## Ag1 Cs1 Sr6 in I4/mmm, #139
ML-r2SCAN results
product of resistivity and electron mean free path along the least favourable axis: 42 ×10⁻¹⁶ Ω m²

## Ru1 Si1 Sm1 in Pnma, #62
ML-r2SCAN results
product of resistivity and electron mean free path along the least favourable axis: 28 ×10⁻¹⁶ Ω m²

## Sc4NiZn2Cd in R-3m
ML-r2SCAN results
product of resistivity and electron mean free path along the least favourable axis: 14 ×10⁻¹⁶ Ω m²

## Rh2 Y1 Zr2 in P-3m1, #164
ML-r2SCAN results
product of resistivity and electron mean free path along the least favourable axis: 17 ×10⁻¹⁶ Ω m²

## PtSF in P42/mmc
ML-r2SCAN+rVV10 results
product of resistivity and electron mean free path along the least favourable axis: 202 ×10⁻¹⁶ Ω m²

## Mo3 Ti1 Zr2 in R-3m, #166
ML-r2SCAN results
product of resistivity and electron mean free path along the least favourable axis: 12 ×10⁻¹⁶ Ω m²

## SrInAs in I41md
ML-r2SCAN results
product of resistivity and electron mean free path along the least favourable axis: 263 ×10⁻¹⁶ Ω m²

## Ag8 Ge1 Mg1 Mn1 in Cmce, #64
ML-r2SCAN results
product of resistivity and electron mean free path along the least favourable axis: 20 ×10⁻¹⁶ Ω m²

## Cr1 Ru1 Ta1 in P4/nmm, #129
ML-r2SCAN results
product of resistivity and electron mean free path along the least favourable axis: 44 ×10⁻¹⁶ Ω m²

## Y6CuAg5 in Immm
ML-r2SCAN results
product of resistivity and electron mean free path along the least favourable axis: 16 ×10⁻¹⁶ Ω m²

## Au13 Ca2 Ga2 Pd4 in P-4, #81
ML-r2SCAN results
product of resistivity and electron mean free path along the least favourable axis: 22 ×10⁻¹⁶ Ω m²

## Nb4BeC2 in Cmcm
ML-r2SCAN results
product of resistivity and electron mean free path along the least favourable axis: 27 ×10⁻¹⁶ Ω m²

## CrVP in Pnma
ML-r2SCAN results
product of resistivity and electron mean free path along the least favourable axis: 32 ×10⁻¹⁶ Ω m²

## La2PtMn3Sb4 in P-4m2
ML-r2SCAN results
product of resistivity and electron mean free path along the least favourable axis: 98 ×10⁻¹⁶ Ω m²

## Y6CuC4 in Cmcm
ML-r2SCAN results
product of resistivity and electron mean free path along the least favourable axis: 158 ×10⁻¹⁶ Ω m²

## Cu1 Ga2 Mg1 Sr1 in Imm2, #44
ML-r2SCAN results
product of resistivity and electron mean free path along the least favourable axis: 15 ×10⁻¹⁶ Ω m²

## Fe2Pt in I41/amd
ML-r2SCAN results
product of resistivity and electron mean free path along the least favourable axis: 13 ×10⁻¹⁶ Ω m²

## ScFeRhSi2 in I-4m2
ML-r2SCAN results
product of resistivity and electron mean free path along the least favourable axis: 21 ×10⁻¹⁶ Ω m²

## Au2 Ca2 Pt1 Zn3 in C2/m, #12
ML-r2SCAN results
product of resistivity and electron mean free path along the least favourable axis: 23 ×10⁻¹⁶ Ω m²

## Fe9 Si1 in P1, #1
ML-r2SCAN results
product of resistivity and electron mean free path along the least favourable axis: 16 ×10⁻¹⁶ Ω m²

## Ba2 C1 Ga2 Ir2 in C2/m, #12
ML-r2SCAN results
product of resistivity and electron mean free path along the least favourable axis: 54 ×10⁻¹⁶ Ω m²

## P1 Sb1 Se1 Sn3 in Imm2, #44
ML-r2SCAN results
product of resistivity and electron mean free path along the least favourable axis: 26 ×10⁻¹⁶ Ω m²

## Hf1 In4 Zn2 in P42/mnm, #136
ML-r2SCAN results
product of resistivity and electron mean free path along the least favourable axis: 22 ×10⁻¹⁶ Ω m²

## Al1 In1 Sn2 in P4/mmm, #123
ML-r2SCAN results
product of resistivity and electron mean free path along the least favourable axis: 8 ×10⁻¹⁶ Ω m²

## As1 C1 In1 Zr3 in P-3m1, #164
ML-r2SCAN results
product of resistivity and electron mean free path along the least favourable axis: 66 ×10⁻¹⁶ Ω m²

## MnPt15In4 in P4/mmm
ML-r2SCAN results
product of resistivity and electron mean free path along the least favourable axis: 17 ×10⁻¹⁶ Ω m²

## Co1 Ga5 Nb4 in P4/mmm, #123
ML-r2SCAN results
product of resistivity and electron mean free path along the least favourable axis: 26 ×10⁻¹⁶ Ω m²

## CaHfTi6Al12Ag3 in P4/mmm
ML-r2SCAN results
product of resistivity and electron mean free path along the least favourable axis: 51 ×10⁻¹⁶ Ω m²

## Ga2 Ir4 Nb2 Sr16 Zn7 in Pnma, #62
ML-r2SCAN results
product of resistivity and electron mean free path along the least favourable axis: 104 ×10⁻¹⁶ Ω m²

## Zr4TiCu5Ir2W2 in Pmm2
ML-r2SCAN results
product of resistivity and electron mean free path along the least favourable axis: 33 ×10⁻¹⁶ Ω m²

## In1 Mg3 Sr1 in P21/m, #11
ML-r2SCAN results
product of resistivity and electron mean free path along the least favourable axis: 30 ×10⁻¹⁶ Ω m²

## Ca2AcBiN in Cmc21
ML-r2SCAN results
product of resistivity and electron mean free path along the least favourable axis: 79 ×10⁻¹⁶ Ω m²